Rough figures, taken from calculations and perturbed at random

approximate HSE06 gives a vacancy of O next to interstitial H in theta-Al2O3 [C2/m] (remark: the atom fills the vacancy) a transition level above valence band (+3/+1) of 2.12 eV.
approximate HSE06 gives an Al_Hf-N_O pair in monoclinic hafnium oxide [P21/c] a transition level above valence band (+3/+2) of 1.82 eV.